ML estimates for known or invented materials (not calculations)

crystal, symmetry, system, functional, remark, result
Ge/In₀.₁₂₅Ga₀.₈₇₅As₀.₈₁₂₅P₀.₁₈₇₅ heterostructure on a (001) GaSb substrate, -, -, ML-HSE06 + spin-orbit coupling, this method failed a lab check, conduction band offset ΔE_c (positive if lower in Ge) 0.16 eV
single-layer HfS₂ in contact with Ag(110), -, -, ML-r²SCAN+rVV10, -, unrelaxed W_sep 0.82 J/m²
CaBi₂SiO₆, "Pna2₁, orthorhombic", (100) slab, ML-r2SCAN, -, specific surface energy 0.74 J/m²
amorphous Ca49Zr30Sc21 oxide, -, -, ML-r2SCAN, a learned potential made the glass, static dielectric constant ε_0 17.6
Sr₃CeHSeS₃, "I4₁md, tetragonal", -, ML-r2SCAN, -, shear elastic modulus 31.9 GPa
La2Rh3Au, R-3m, -, ML-r2SCAN, -, shear elastic modulus 38.6 GPa
"VB(111) [Cmcm] deposited on ZnS(111)A [F-43m], coincidence cell 2", -, -, ML-r²SCAN+rVV10 with HSE06 band edges, this method failed a lab check, electron barrier height 1.45 eV
TlCoO3, Cm, Rh on Co's site, "an ML model of the study of a defect (r²SCAN, against HSE06's band edges)", further charges may be stable, defect formation energy at mid-gap under the most favorable growth conditions -0.07 eV
KTlSrZn₂Si₂Te₈, "P222, orthorhombic", temperature: 300, ML-r2SCAN, -, "directionally averaged lattice thermal conductivity κ_l at 300 K for a monoisotopic composition (Peierls–Boltzmann equation, r2SCAN) 0.35 W/m-K"
Ca₀.₅Pb₀.₅SnO₃/BaSn₀.₅Ge₀.₅O₃ heterostructure on a (001) PbHf₀.₂₅Ti₀.₇₅O₃ substrate, -, -, an ML model of a dielectric-dependent hybrid + spin-orbit coupling, this method failed a lab check, valence band offset ΔE_v (positive if lower in BaSn₀.₅Ge₀.₅O₃) 0.95 eV
YbHg₂, "P6/mmm, hexagonal", (11-21) slab, "ML-BEEF-vdW, on RPBE's structures", -, adsorption energy ΔE_H calculated with the BEEF-vdW functional -0.05 eV
Zr₄Fe₉Co₂Rh₃, "P4/mmm, tetragonal", -, ML-r2SCAN, -, B_0 163 GPa
Ac₄La₂Ni₃N₆, "Fd-3m, cubic", -, ML-PBEsol, -, shear elastic modulus 53 GPa
BiNbO4, Imm2, -, ML-r²SCAN+U+rVV10, -, B_0 90 GPa
"Si(111) covered by ScGa₂, with segregated Ag", -, -, ML-r2SCAN, -, interfacial energy 0.72 J/m²
Ta₂VN₄, "I-4m2, tetragonal", "vanadium interstitial migration, path: the easiest", ML-r²SCAN on a learned potential's paths, -, migration barrier 1.49 eV